Estimated by a model fitted to DFT

rhombohedral TlErS2 (0001) covered by cubic AlP (111)A
functional: ML-predicted r²SCAN+rVV10
work of separation W_sep: 0.48 J m-2

P63/mmc Pt2Si3(10-10) on Pbca PdS2(001)
functional: ML-predicted r²SCAN+rVV10
remark: this method failed a lab check: work of separation
work of separation W_sep: 0.63 J m-2